Within ML-DFT-r2SCAN, the GaN(000-1)/NbB₂ interface is found to have a specific interfacial energy of 0.37 J/m². the GaAs(100)/YB₁₂ interface was studied in ML-DFT-r2SCAN, where its specific interfacial energy equals 1.61 J/m². Within ML-DFT-r2SCAN, the β-Ga₂O₃(001)/Zr₂Pd interface is found to have a specific interfacial energy of -3.42 J/m². Within ML-DFT-r2SCAN, the GaN(0001)/BeCu interface is found to have a specific interfacial energy of 0.20 J/m². Within ML-DFT-r2SCAN, the InGaP₂(001)/NiP₃ interface is found to have a specific interfacial energy of 0.79 J/m². ErAu on Ga2AsSb(001) was studied in ML-DFT-r2SCAN, where its specific interfacial energy equals -0.20 J/m². the 4H-SiC(0001)/PtTe₂ interface was studied in ML-DFT-r2SCAN, where its specific interfacial energy equals 1.04 J/m². the BeTe(110)/ScP interface was studied in ML-DFT-r2SCAN, where its specific interfacial energy equals 0.41 J/m². Within ML-DFT-r2SCAN, NbIr3 on AlGaAs2(001) is found to have a specific interfacial energy of 1.15 J/m². Within ML-DFT-r2SCAN, the Ge(110)/Tl interface is found to have a specific interfacial energy of 0.72 J/m². HfC on CdZnTe2(001) was studied in ML-DFT-r2SCAN, where its specific interfacial energy equals 1.00 J/m². Within ML-DFT-r2SCAN, the InGaAs₂(001)/Lu₅Si₃ interface is found to have a specific interfacial energy of -0.70 J/m². Within ML-DFT-r2SCAN, the CdS(000-1)/ZrW₂ interface is found to have a specific interfacial energy of -0.39 J/m². Within ML-DFT-r2SCAN, V3Pd on ZnSe(001) is found to have a specific interfacial energy of 0.86 J/m². Within ML-DFT-r2SCAN, the Si(100)/ZrC interface is found to have a specific interfacial energy of 1.11 J/m². the Cd₂SeTe(001)/Gd₅Si₃ interface was studied in ML-DFT-r2SCAN, where its specific interfacial energy equals -1.26 J/m².